Values estimated by a neural network:

With ML-DFT-r2SCAN, we obtain for Ca2MgAu4Ge3 [P-4m2] a CIELAB lightness L* of 75.4. Calculations on MoNiAu2 [P4mm] with ML-DFT-r2SCAN yield a CIELAB lightness L* of 82.5. Calculations on AuZn15 [P-6m2] with ML-DFT-r2SCAN yield a CIELAB lightness L* of 91.1. With ML-r2SCAN+rVV10, we obtain for Y6SbTe2Se3 [C2/m] a CIELAB lightness L* of 57.1. Calculations on HfAg2B2 [I4/mmm] with ML-DFT-r2SCAN yield a CIELAB lightness L* of 77.7. With ML-DFT-r2SCAN, we obtain for InAlS2 [R-3m] a CIELAB lightness L* of 65.1. Calculations on Y3Ta4As2 [C2/m] with ML-DFT-r2SCAN yield a CIELAB lightness L* of 75.0. Calculations on ZrNb2Al11Zn5Sb [Cmmm] with ML-DFT-r2SCAN yield a CIELAB lightness L* of 81.6. With ML-DFT-r2SCAN, we obtain for Ti3PtAl2C [P42/m] a CIELAB lightness L* of 76.3. With ML-DFT-r2SCAN, we obtain for CaPd6Au6 [Immm] a CIELAB lightness L* of 78.5. With ML-DFT-r2SCAN, we obtain for GeRhPdZn [P4mm] a CIELAB lightness L* of 74.4. Calculations on Ag2Rh [Immm] with ML-DFT-r2SCAN yield a CIELAB lightness L* of 84.4. With ML-DFT-r2SCAN, we obtain for Sc3Ir [Pnma] a CIELAB lightness L* of 75.0. Calculations on ScMgAu4 [C2/m] with ML-DFT-r2SCAN yield a CIELAB lightness L* of 76.1. With ML-DFT-r2SCAN, we obtain for Li4RhH4 [Cmce] a CIELAB lightness L* of 55.6. Calculations on LaSrNiIr [Amm2] with ML-DFT-r2SCAN yield a CIELAB lightness L* of 76.7. Calculations on Sc2Pt12P7 [P-6] with ML-DFT-r2SCAN yield a CIELAB lightness L* of 73.9. With ML-DFT-r2SCAN, we obtain for Yb3SnO [Pm-3m] a CIELAB lightness L* of 69.5. With ML-DFT-r2SCAN, we obtain for La2Sc3Sn3S6 [R-3m] a CIELAB lightness L* of 67.7. Calculations on TbCd [Pm-3m] with ML-DFT-r2SCAN yield a CIELAB lightness L* of 76.0. With ML-DFT-r2SCAN, we obtain for LaCo3Pt2 [P6/mmm] a CIELAB lightness L* of 79.9. Calculations on Ba2IrCu3Sn4 [P-4m2] with ML-DFT-r2SCAN yield a CIELAB lightness L* of 76.6. With ML-DFT-r2SCAN, we obtain for Ho2RhAu3 [C2/c] a CIELAB lightness L* of 76.7. Calculations on LaMgTe2Al [I-4m2] with ML-DFT-r2SCAN yield a CIELAB lightness L* of 63.8.